Machine-learning estimates, not calculations

- monoclinic HfO2, Cd_Hf-N_i pair: ML-estimated HSE06 binding energy (positive if they attract) (Cd_Hf(-2) + N_i(+2) → Cd_Hf–N_i(0)) 1.83 eV
- crystalline InGaZnO4, with Ga and Zn ordered in rows, K substituting for Ga in the first coordination shell of substitutional Fe on the Ga site: estimated HSE06 binding energy (attraction positive) for Fe_Ga(0) + K_Ga(-1) → Fe_Ga–K_Ga(-1) 0.43 eV
- wurtzite GaN (P63mc), Mn on the Ga sublattice as a nearest neighbour of Fe at a site normally held by Ga: estimated HSE06 neutral binding energy 0.22 eV
- w-AlN, nearest-neighbor pair of tungsten replacing an aluminum atom and a silicon atom occupying an aluminum site: ML-HSE06 binding energy (positive if they attract) (between neutral defects) 1.45 eV
- zinc-blende GaAs, complex of a silicon atom occupying an arsenic site and a lithium interstitial: ML-predicted HSE06 neutral-state association energy 1.72 eV
- β-Si3N4 (P63/m), nearest-neighbor pair of a S atom occupying a N site and Mg substituting for Si: surrogate HSE06 binding energy with the Fermi level at the conduction band's bottom -0.85 eV
- hexagonal La2O3, complex of substitutional F on the O sublattice and Li at a La site: ML-predicted HSE06 binding energy (attraction positive) for F_O(+1) + Li_La(-2) → F_O–Li_La(-1) 0.63 eV
- diamond cubic Si (Fd-3m), P on the Si site beside Be on the Si site: surrogate HSE06 binding energy of the neutral pair 2.27 eV
- 4H-carborundum, defect pair of selenium on the silicon site and vanadium on the silicon site: estimated hybrid DFT (HSE06) pair binding energy (EF at the VBM, positive = bound) -0.76 eV
- CaF2 (Fm-3m), Ca vacancy beside Mo on the Ca site: surrogate HSE06 binding energy with pair and constituents neutral 8.73 eV
- sphalerite-type CdTe, Co interstitial paired with a Na atom at an interstitial site: ML-HSE06 binding energy for all-neutral constituents -0.14 eV
- tetragonal SrTiO3, Ga_Sr-P_O pair: ML-HSE06 complex binding energy for total charge 0 1.04 eV